Estimates from a network trained on simulations for real and hypothetical materials (not calculations):

## CuAu(101) on BeO(11−20) (wurtzite structure)
ML-r2SCAN+rVV10 with HSE06 band edges results
ΦBn: 5.47 eV

## Ta3B4 on In2AsP(001)
ML-r2SCAN with HSE06 band edges results
remark: this method failed a lab check
ΦBn: 0.02 eV

## La2O2S(01-11) [P-3m1]/InAs(100) [F-43m] stack
ML-r2SCAN+rVV10 results
remark: this method failed a lab check
work of separation W_sep: 0.71 J/m^2

## Cs2PdSe4Br2F4 in P2/c
ML-HSE06 results
predicted band-gap energy: 2.10 eV

## Ti5Re2O14 in Cm
ML-HSE06, on the structure from r2SCAN results
high-frequency dielectric constant ε∞: 6.63

## LaV3O9 in C2221
ML-G0W0 with spin-orbit coupling results
predicted band-gap energy: 4.91 eV

## ordered Mg2.5Zn2.5Pd in Immm
ML-r2SCAN results
bulk modulus K: 75 GPa

## Y2C3Sb in C2/m, (110) surface
ML-LDA results
E_surf: 0.93 J/m^2

## SrSn2O2(OH)2 in P21/m
ML-r2SCAN+rVV10 results
me*: 0.70 m_e

## YMoN2(11-20) in R-3m, from the bulk band edges
ML-r2SCAN results
ionization potential (IP): 2.94 eV

## amorphous 72.6SiO2-17.8La2O3-9.6Al2O3 (mol%)
ML-r2SCAN results
remark: a learned potential made the glass
predicted gap with tail states: 4.47 eV

## La2Tl4O9 in C2
ML-r2SCANh results
ε(0): 21.2

## BeAs2 in C2/c, substitutional sulfur impurity at the arsenic site (S_{As})
ML-r2SCAN with HSE06 band edges results
remark: further charges may be stable
acceptor level (1−/0) above Ev: 0.82 eV

## BaAg2SiSeS3 in P1, substitutional niobium impurity at the silicon site (Nb_{Si})
ML-r2SCAN+rVV10 with HSE06 band edges results
remark: further charges may be stable
acceptor level (1−/0) above Ev: 1.23 eV

## Nb2O5(001) [C2/c] grown on MoSe2(0001) [P63/mmc]
ML-r2SCAN+rVV10 with HSE06 band edges results
VBO (Nb2O5 − MoSe2): -3.39 eV

## BiTa2O5N in Pnma
ML-HSE06 results
predicted band-gap energy: 3.40 eV